All results below come from a machine-learned surrogate that estimates what the named method would give; none is a calculation or measurement. Some random noise has been added.

Using ML-DFT (r2SCAN), we find that the segregation energy per atom (most stable interface position minus a position inside the semiconductor) for a single S interstitial at the interface of Si(110) with an overlayer of Ti (remark: an idealized interface) is about -3.0 eV.
ML-DFT (r2SCAN) puts the interface segregation energy (lowest-energy interface site minus semiconductor bulk site) for substitutional Sb on the Si site at the plane of contact between Ru and SiGe(110) (remark: an idealized interface) at -0.81 eV.
For the Co interstitial at the Er$_5$Si$_3$/Ge(111) interface (remark: an idealized interface), we find the ML-DFT (r2SCAN) dopant segregation energy (positive if the dopant prefers the semiconductor interior to every interface site) to be -1.75 eV.
What does ML-DFT (r2SCAN) give for the segregation energy per dopant atom of the H interstitial at the boundary between Ge(001) and a film of amorphous Lu$_{0.8}$Nb$_{0.2}$O$_{1.7}$ (remark: an idealized interface; a learned potential made the glass)? -0.5 eV.
As for an extra Ta atom between lattice sites at the boundary between SiGe(110) and a film of HfN (remark: an idealized interface), the segregation energy per atom (most stable interface position minus a position inside the semiconductor) with ML-DFT (r2SCAN) comes out at about -2.3 eV.
The segregation energy (dopant energy at the best interface site minus that inside the semiconductor) that ML-DFT (r2SCAN) assigns to Be on a host lattice site at the interface of SiGe(001) with an overlayer of V$_5$Si$_3$ (relaxed from COD 1539602) (remark: an idealized interface) is -0.7 eV.
Within the ML-DFT (r2SCAN) approximation, the segregation energy per dopant atom for Fe at an interstitial site at the buried interface of Pd-covered Si(001) (remark: an idealized interface) takes the value -1.90 eV.
For the dopant segregation energy (best interface site relative to the semiconductor interior, negative if the interface is preferred) for substitutional Sb at the junction of YTe and Si(111) (remark: an idealized interface), the ML-DFT (r2SCAN) value is -1.8 eV.
